Ni2GaAlS5 (P-3m1) by ML-r2SCAN+rVV10 -> effective hole mass 1.83 m0
Lu6Sn8H13NO15 (P1) by ML-r2SCAN+rVV10 -> effective hole mass 2.20 m0
a-Si0.87La0.13OxNy (N/(N+O) = 0.2) by ML-r2SCAN meta-GGA (remark: a learned potential made the glass) -> formation energy per atom (ΔEf) -2.58 eV atom⁻¹
Ta3W3N4 (P4mm) by ML-r2SCAN+rVV10 -> shear modulus μ 205 GPa
Cs3W2Cl9 (P6_3/mmc), (0001) facet, from the bulk band edges by ML-HSE06 hybrid DFT -> IP 5.52 eV
TiPdS (P-62m), neutral Ti vacancy, Ti-rich by ML-r2SCAN meta-GGA -> ΔEf 1.71 eV
BiMg2MnO6 (P2_12_12_1) by ML-HSE06, on the structure from r2SCAN+U -> high-frequency dielectric constant (HSE06) 4.64
MgSe (P6_3/mmc) by ML-r2SCAN meta-GGA -> r2SCAN electronic dielectric constant 5.75
Ba8Ti4Ru3PbO24 (P-1) by ML-r2SCAN meta-GGA (remark: without LO-TO splitting) -> highest-frequency Γ mode without LO–TO splitting 770 cm⁻¹
P2N7H12F (P-1) by ML-HSE06 hybrid DFT -> predicted electronic band gap 6.11 eV
GaSn2Bi (I-42d), Ga and Sn on each other's sites, charge: 0 by ML-r2SCAN meta-GGA -> formation energy of a close antisite pair 0.15 eV
Ag2CdGeSe4 (Pna2_1) by ML-r2SCAN and r2SCAN+rVV10 -> static k value 10.8